Properties predicted by machine learning for known or invented materials (not simulated directly):

ML-r2SCAN predicts that C10H18O6 (space group P2_1/c) has an electron effective mass m* of 4.7 m_e.

ML-PBEsol gives a HfZn2Sr(001) slab (space group P4/mmm) a specific surface energy of 0.70 J m-2.

ML-r2SCAN predicts that a Tc3Ta/a-Al2O3 gate stack (remark: a learned potential made the glass) has a W_sep (unrelaxed) of 2.38 J m-2.

ML-r2SCAN+rVV10 predicts that ScBi3Te6 (space group R-3m) has an average LTC at room temperature excluding isotope scattering, from r2SCAN Boltzmann transport calculations of 1.45 W/mK.

ML-r2SCAN predicts that BaPt5Ge3 (space group Cmcm) has a bulk modulus of 137 GPa.

an ML model of the study of adsorption in HSE06 (starting from r2SCAN's structures) gives a Mg2ScNbO6(11-26) slab (space group R3) an E_ads of CO (HSE06) of -0.60 eV.

an ML model of a dielectric-dependent hybrid+SOC gives a BaxSr1−xTiO3 (x = 0.5)/SrxCa1−xTiO3 (x = 0.5) heterostructure, coherently strained to (001)-oriented K0.5Ag0.5Ta0.75Sb0.25O3 (remark: this method failed a lab check) a valence band discontinuity ΔE_v (positive if higher in Ba0.5Sr0.5TiO3) of 0.11 eV.

ML-r2SCAN+rVV10 with HSE06 band edges gives an Al-on-Cu substitution in Pb15CuS48 (space group Cm) (remark: further charges may be stable) an ε(0/−) − E_v of 1.04 eV.

ML-r2SCAN predicts that an Y2Pt4AlSi3(112) slab (space group P-4m2) has a specific surface energy of 1.41 J m-2.

ML-r2SCAN predicts that amorphous Y57Co25Al18 oxide (remark: a learned potential made the glass) has a static dielectric constant of 16.5.

ML-r2SCAN+rVV10 gives Ca3Sb2 (space group R-3) (remark: without LO-TO splitting) an ω_max(Γ) of 218 cm-1.

ML-HSE06 gives Na2GaAlS4 (space group I-4) an estimated energy band gap of 4.32 eV.

ML-r2SCAN predicts that amorphous Hf83Zr12Al5 oxide (remark: a learned potential made the glass) has a static dielectric constant of 19.4.

ML-r2SCAN+rVV10 predicts that non-crystalline Sn89S11 (remark: a learned potential made the glass) has a formation energy per atom (E_form) of 0.05 eV per atom.

ML-r2SCAN with HSE06 band edges gives a Pd5B2 contact on β-Ga2O3(100) (remark: this method failed a lab check) an n-type barrier height of 0.57 eV.

ML-LDA predicts that a neutral Bi vacancy in LaScPd2Bi2 (space group R3m) (Bi-rich) has a defect formation energy of 3.68 eV.